Estimates, from a fitted model

# ML-estimated band gap [eV]; ML-estimated elastic modulus E [GPa]
InH₆Ca₂TeCl₃ 2.99 27.3
As₃Hg₂I 1.34 43.4
TlAlTe₂ 1.27 36.2
rhombohedral indium trichloride [R-3c] 4.98 21.8
TaMn₂InO₆ 2.85 174
Cd₀.₉₉Ni₀.₀₁S 2.47 47.4
CsHf0.31W1.69O6 3.46 95
CrAl(InO₃)₂ 3.03 243
RbAg2I3 3.26 13.6
CsBiCdO₃ 2.69 46.5
CuV₂O₄ 0.75 144
EuDyO₃ 3.83 181
SnSrSe₃ 1.32 49.8
Ba₂.₈₇La₀.₁₃Sn₀.₆₇Sb₂.₃₃Se₈ 1.04 43.6
Al0.52In0.48As0.556Sb0.444 1.16 75
Ba₀.₀₅Ca₀.₉₅Se 4.01 81
BaGeTl2S4 [I-42m] 2.49 33.5
Fe₀.₇Pr₀.₃Mn₁.₉O₄ 1.35 170
PrSeBO2 3.24 52
Ag₃SBr₀.₅₇I₀.₄₃ 1.03 30.5
AgAs₁₅ 0.89 58
Se0.94SrTe0.06 3.79 70
LaScSe₀.₁₅S₂.₈₅ 2.07 93
BaAg₂SnTe₃O 1.00 35.1
CuNdO₁₃Sr₃Ta₃ 2.74 180
Ga₂S₂.₅Te₀.₅ 2.74 56
Mg0.94Mn0.06PSe3 2.45 44.0
Rb3Cd2I7 3.32 15.5
SbFRu 1.06 147
RuSe₀.₁₉S₁.₇₁ 1.28 292
DyO₄Sb 4.24 180
Cu₀.₈Ag₁.₂ZnSnS₄ 1.58 62